Estimated by a model fitted to DFT

compound & theory & remark & work of separation [J/m²] \\
\hline
YbIn(110)/In(101) interface & estimated r2SCAN+rVV10 & - & 1.62 \\
Ti₆Ge₅(010)/MnPd(110) interface & estimated r2SCAN+rVV10 & - & 3.06 \\
TaO₂(100)/PtSe₂(0001) interface & estimated r2SCAN+rVV10 & - & 0.28 \\
Hf₃AlN(001)/PbSe(100) interface & estimated r2SCAN+rVV10 & this method failed a lab check: work of separation & 2.05 \\
NdMg₂(110)/RbDyO₂(0001) interface & estimated r2SCAN+rVV10 & this method failed a lab check: work of separation & 0.29 \\
W₂B(001)/Au(111) interface & estimated r2SCAN+rVV10 & - & 3.9 \\
Sc₅Ge₃(101̄0)/CuGaS₂(101) interface & estimated r2SCAN+rVV10 & this method failed a lab check: work of separation & 2.18 \\
P42/mnm SnO2(100) on P21/c LaTaO4(100) & estimated r2SCAN+rVV10 & - & 0.93 \\
Fd-3m LiGa(110) on R-3m KPrO2(10-14) & estimated r2SCAN+rVV10 & this method failed a lab check: work of separation & 0.7 \\
LaRh(001)/zinc-blende BN(110) interface & estimated r2SCAN+rVV10 & this method failed a lab check: work of separation & 1.56 \\
R3m GeTe(11-20) on Pnnm FeAs2(010) & estimated r2SCAN+rVV10 & - & 0.72 \\
ZrGe(010)/PtSb(101̄0) interface & estimated r2SCAN+rVV10 & - & 1.66 \\
Mo(111)/Ni₂Ge(101) interface & estimated r2SCAN+rVV10 & - & 4.31 \\
Mo(110)/MgWO₄(1̄11) (wolframite type) stack & estimated r2SCAN+rVV10 & this method failed a lab check: a work of adhesion's change between two substrates & 1.77 \\
Zr(0001)/SrAg₅(112̄1) interface & estimated r2SCAN+rVV10 & - & 2.47 \\
Pm-3n Mo3Ge(100) on I4/mmm TiGa3(001) & estimated r2SCAN+rVV10 & - & 3.82 \\